formula, symmetry, system, theory, remark, result
intermetallic Mg3Ga9CuAu18, Fddd, -, ML-r²SCAN, -, estimated VBM–CBM gap 0.0 eV
barium platinum antimonide Ba3Pt4Sb4, Immm, (001) facet, an ML model of the study of adsorption in HSE06+D4 (starting from r²SCAN's structures), -, CO adsorption energy (HSE06+D4) -1.3 eV
amorphous Zr75Si17Mg8 oxide, -, -, ML-r²SCAN+rVV10, a learned potential made the glass, modulus of elasticity 126 GPa
Sr2Sb2O7, P21/c, -, ML-r²SCAN, -, low-frequency dielectric constant 13